Compound & Space group & Method & Remark & Result \\
\hline
fcc Ag(100)/rhombohedral MgAl2Se4(0001) Schottky contact & - & ML-r2SCAN+rVV10 with HSE06 band edges & this method failed a lab check & n-type Schottky barrier 0.21 eV \\
C10H14Cl4 & P21 & ML-r2SCAN+rVV10 & - & bulk elastic modulus 10.5 GPa \\
melt-quenched amorphous Y66Cu34 (at.%) & - & ML-DFT (r2SCAN) & a learned potential made the glass & formation energy E_f -0.05 eV per atom \\
glassy Sc32As12Sb56 (at.%) & - & ML-r2SCAN+D3 & a learned potential made the glass & estimated band gap Eg excluding band-tail states 1.78 eV \\